However they are worded, all statements below give machine-learned estimates of the named method's results, not calculations or measurements. Some random noise has been added.

The ML-estimated HSE data give the total binding energy (energy released on assembling the neutral cluster from isolated neutral defects) for a monovacancy with one Se and two As substituted in its first shell in elemental silicon-I as about 6.39 eV.
The ML-estimated r²SCAN number for the relaxed separation work of Ca(111)/TaN-terminated ε-Fe2N-structured Ta2N(-12-11) with S at a dose of 1.3e15 cm^-2 between film and substrate (remark: not checked against measurements) is 1.19 J m⁻².
The ML-estimated HSE binding energy for neutral defects (positive means attraction) for B on Ge's site next to Zr on Ge's site in diamond-cubic Ge (Fd-3m) is about 0.7 eV.
The ML-estimated HSE data give the vacancy-dopant cluster binding energy (amount by which the neutral cluster lies below all its isolated neutral parts) for the Al2Zn2V complex in diamond cubic Si (Fd-3m) as about 5.5 eV.
For a Ni–F defect pair (Ni_i–F_i) in cubic diamond (C), the ML-estimated HSE binding energy of the complex (positive means attraction) for neutral pair from neutral constituents is 4.56 eV.
For the bulk-to-interface segregation energy of an extra Au atom between lattice sites at the interface that Si(110) forms with La2Ni3 (remark: an idealized interface), ML-estimated r²SCAN yields -3.64 eV.
Method: ML-estimated HSE; property: total binding energy (fully separated minus clustered, neutral charge states throughout); structure: a single GeBeV defect in Si; value: about 1.9 eV.
At the ML-estimated HSE level, the binding energy (positive if they attract) (between neutral defects) for a substitutional Ga impurity at the Ge site complexed with S in an interstitial position in zinc-blende Si0.5Ge0.5 (F-43m, alloy in an ordered configuration) is about 0.8 eV.
The best-site segregation energy (interface minus semiconductor interior) for an interface between NiSi2 and Ge(111) containing a substitutional Mg atom (remark: an idealized interface), according to ML-estimated r²SCAN, is -1.56 eV.
The ML-estimated HSE data give the binding energy (positive if they attract) (between neutral defects) for a Mg dopant on a Hf site complexed with a Li dopant on a Hf site (Mg_Hf–Li_Hf) in m-HfO2 as -0.2 eV.
When Sn(100) on Ti-terminated 312 MAX-structured Ti3SiC2(0001) with O at a dose of 3.1e14 cm^-2 trapped beneath the film (remark: this method has passed no lab check, and failed one on pairs that react) is treated with ML-estimated r²SCAN+rVV10, the relaxed separation work is about 1.9 J m⁻².
We report the ML-estimated HSE pairing energy for neutral defects (> 0 is attractive) for H on As's site next to interstitial Cr in zinc-blende GaAs (F-43m) as about 1.8 eV.
Our ML-estimated r²SCAN estimate of the solute segregation energy (energy with the dopant at its preferred interface site less that with it in the semiconductor) for an interstitial Na atom at the Ta2Co (relaxed from COD 1524529)/Si(111) interface (remark: an idealized interface) is about -2.4 eV.
